Q: What does ML-r2SCAN give for vanadium chromium gallium germanide (V<sub>24</sub>Cr<sub>8</sub>Ga<sub>3</sub>Ge) in Cmmm?
A: The ΔE<sub>f</sub> is -0.1 eV per atom.

Task: estimate the ML-r2SCAN result for the Mg-Au compound Mg<sub>5</sub>Au<sub>4</sub> in P6<sub>3</sub>/mcm.
Answer: ΔE<sub>f</sub> -0.5 eV per atom

Task: estimate the ML-r2SCAN result for strontium zirconium aluminum silicide (Sr<sub>5</sub>ZrAl<sub>3</sub>Si<sub>6</sub>) in Cmmm.
Answer: ΔE<sub>f</sub> -0.5 eV per atom

Q: What does ML-r2SCAN give for the Mg-Sc-Co compound Mg<sub>2</sub>Sc<sub>2</sub>Co in R-3m?
A: The ΔE<sub>f</sub> is -0.1 eV per atom.

Q: What does ML-r2SCAN give for the Ti-Mn-Ir-Sn compound TiMnIrSn in F-43m?
A: The ΔE<sub>f</sub> is -0.4 eV per atom.

Q: What does ML-r2SCAN+rVV10 give for Eu2Tc2O7 in Fd-3m?
A: The ΔE<sub>f</sub> is -2.5 eV per atom.

Task: estimate the ML-r2SCAN result for cesium beryllium fluoride (Cs<sub>2</sub>BeF<sub>4</sub>) in Pnma.
Answer: ΔE<sub>f</sub> -3.3 eV per atom

Task: estimate the ML-HSE06 result for barium strontium tin oxide (BaSr<sub>2</sub>SnO<sub>5</sub>) in Immm.
Answer: ΔE<sub>f</sub> -2.5 eV per atom

Task: estimate the ML-r2SCAN result for the Ca-Y-Ga compound CaY<sub>2</sub>Ga<sub>9</sub> in R-3m.
Answer: ΔE<sub>f</sub> -0.5 eV per atom

Task: estimate the ML-r2SCAN result for lanthanum nickel antimonide (La<sub>2</sub>NiSb<sub>2</sub>) in P6<sub>3</sub>/mmc.
Answer: ΔE<sub>f</sub> -1.2 eV per atom

Q: What does ML-r2SCAN give for the V-Ir-Cu-Al compound VIrCuAl in R-3c?
A: The ΔE<sub>f</sub> is -0.5 eV per atom.

Q: What does ML-r2SCAN+rVV10 give for Ba6Sr2MgTi3Pd2 in R3m?
A: The ΔE<sub>f</sub> is -0.1 eV per atom.

Q: What does ML-r2SCAN give for the Ta-Hf-Mo compound Ta<sub>2</sub>HfMo<sub>5</sub> in I4/mmm?
A: The ΔE<sub>f</sub> is -0.1 eV per atom.

Task: estimate the ML-r2SCAN+rVV10 result for strontium zinc sulfide (SrZnS<sub>2</sub>) in Pmn2<sub>1</sub>.
Answer: ΔE<sub>f</sub> -1.6 eV per atom

Q: What does ML-r2SCAN+U give for cobalt manganese oxide (Co<sub>5</sub>Mn<sub>3</sub>O<sub>16</sub>) in Cm?
A: The ΔE<sub>f</sub> is -1.2 eV per atom.

Q: What does ML-r2SCAN give for silver tin fluoride (Ag<sub>2</sub>SnF<sub>8</sub>) in C2/m?
A: The ΔE<sub>f</sub> is -1.9 eV per atom.

Q: What does ML-r2SCAN give for yttrium chromium oxide (Y<sub>3</sub>CrO<sub>4</sub>) in P2<sub>1</sub>/c?
A: The ΔE<sub>f</sub> is -3.1 eV per atom.

Q: What does ML-r2SCAN+rVV10 give for Be3In2N4 in P63/mmc?
A: The ΔE<sub>f</sub> is -0.6 eV per atom.

Q: What does ML-r2SCAN give for Si<sub>2</sub>SnTe<sub>3</sub>As<sub>6</sub>O<sub>30</sub> in P1?
A: The ΔE<sub>f</sub> is -1.4 eV per atom.

Q: What does ML-r2SCAN+U+rVV10 give for rubidium sodium manganese chloride (Rb<sub>3</sub>NaMn<sub>2</sub>Cl<sub>9</sub>) in P-3m1?
A: The ΔE<sub>f</sub> is -1.9 eV per atom.

Task: estimate the ML-r2SCAN result for SrSi<sub>3</sub>Sb<sub>2</sub>Ir<sub>4</sub>Pt<sub>2</sub> in C2/m.
Answer: ΔE<sub>f</sub> -0.7 eV per atom

Q: What does ML-r2SCAN+U give for sodium iron cobalt oxide (Na<sub>11</sub>Fe<sub>3</sub>Co<sub>5</sub>O<sub>19</sub>) in Pm?
A: The ΔE<sub>f</sub> is -1.5 eV per atom.

Q: What does ML-r2SCAN give for the La-Bi compound La<sub>3</sub>Bi<sub>11</sub> in Immm?
A: The ΔE<sub>f</sub> is -0.5 eV per atom.

Task: estimate the ML-r2SCAN result for Hf<sub>3</sub>CN in P3m1.
Answer: ΔE<sub>f</sub> -1.2 eV per atom

Task: estimate the ML-optB88-vdW result for strontium lanthanum oxide (Sr<sub>2</sub>La<sub>2</sub>O<sub>5</sub>) in P-3m1.
Answer: ΔE<sub>f</sub> -3.2 eV per atom

Task: estimate the ML-r2SCAN result for nickel titanium niobium oxide (Ni<sub>8</sub>Ti<sub>3</sub>Nb<sub>4</sub>O<sub>24</sub>) in P-3m1.
Answer: ΔE<sub>f</sub> -2.3 eV per atom

Q: What does ML-HSEsol give for calcium scandium oxide (Ca<sub>2</sub>Sc<sub>2</sub>O<sub>5</sub>) in P2<sub>1</sub>/m?
A: The ΔE<sub>f</sub> is -3.5 eV per atom.

Q: What does ML-r2SCAN give for the V-Ni-Pd-Al compound V<sub>2</sub>Ni<sub>3</sub>PdAl<sub>2</sub> in P-4m2?
A: The ΔE<sub>f</sub> is -0.4 eV per atom.

Q: What does ML-r2SCAN give for Ti<sub>4</sub>Cu<sub>6</sub>MoN<sub>2</sub>O<sub>3</sub> in R-3m?
A: The ΔE<sub>f</sub> is -1.3 eV per atom.

Q: What does ML-r2SCAN give for Li<sub>3</sub>PaGe<sub>2</sub>S<sub>6</sub> in R3?
A: The ΔE<sub>f</sub> is -1.2 eV per atom.

Q: What does ML-r2SCAN give for Sr<sub>2</sub>MgCdAg<sub>4</sub>F<sub>12</sub> in P-1?
A: The ΔE<sub>f</sub> is -2.6 eV per atom.

Task: estimate the ML-PBEsol result for scandium aluminum chromium sulfide (ScAlCrS<sub>4</sub>) in P4/mmm.
Answer: ΔE<sub>f</sub> -1.1 eV per atom